Within ML-r2SCAN+rVV10, Au(111) on top of C-terminated Ti3AlC(111) (remark: this method failed a lab check) is found to have a work of separation (WoS) of 3.09 J/m^2.
Al(111) on SnO(001) (litharge structure) was studied in ML-r2SCAN+rVV10 (remark: this method failed a lab check), where its work of separation (WoS) equals 0.62 J/m^2.
AgMg(110) on Al2O3(01−12) (corundum structure) was studied in ML-r2SCAN+rVV10 (remark: this method failed a lab check), where its work of separation (WoS) equals 1.25 J/m^2.
Zn(0001) on top of VSi2(0001) was studied in ML-r2SCAN+rVV10 (remark: this method failed a lab check), where its work of separation (WoS) equals 1.98 J/m^2.
Within ML-r2SCAN+rVV10, Ni(111) on top of PtSi(210) (remark: this method failed a lab check) is found to have a work of separation (WoS) of 3.28 J/m^2.
Within ML-r2SCAN+rVV10, Cu(001) on top of rutile-structured TiO2(110) (remark: this method failed a lab check) is found to have a work of separation (WoS) of 1.36 J/m^2.
Within ML-r2SCAN+rVV10, Sn(100) on top of O-terminated PdCoO2(0001) (remark: this method failed a lab check) is found to have a work of separation (WoS) of 2.32 J/m^2.
Zn(0001) on HfO2(111) (baddeleyite structure) was studied in ML-r2SCAN+rVV10 (remark: this method failed a lab check), where its work of separation (WoS) equals 0.60 J/m^2.
Within ML-r2SCAN+rVV10, Pt3Sn(111) on top of TiC(110) (remark: this method failed a lab check) is found to have a work of separation (WoS) of 3.85 J/m^2.
CuZn(110) on top of BaSO4(100) was studied in ML-r2SCAN+rVV10 (remark: this method failed a lab check), where its work of separation (WoS) equals 0.42 J/m^2.
Ru(0001) on top of WSi-terminated W5Si3(110) was studied in ML-r2SCAN+rVV10 (remark: this method failed a lab check), where its work of separation (WoS) equals 5.33 J/m^2.
Pb(001) on top of Zr-terminated Zr2SnC(0001) was studied in ML-r2SCAN+rVV10 (remark: this method failed a lab check), where its work of separation (WoS) equals 2.57 J/m^2.
Within ML-r2SCAN+rVV10, Mo(110) on top of YF3(001) (remark: this method failed a lab check) is found to have a work of separation (WoS) of 0.93 J/m^2.
Within ML-r2SCAN+rVV10, Zn(0001) on top of Si2N2O(010) (remark: this method failed a lab check) is found to have a work of separation (WoS) of 1.14 J/m^2.
Ta(110) on top of VSi2(0001) was studied in ML-r2SCAN+rVV10 (remark: this method failed a lab check), where its work of separation (WoS) equals 4.88 J/m^2.
Pb(111) on top of rock salt-structured TaN(110) was studied in ML-r2SCAN+rVV10 (remark: this method failed a lab check), where its work of separation (WoS) equals 1.98 J/m^2.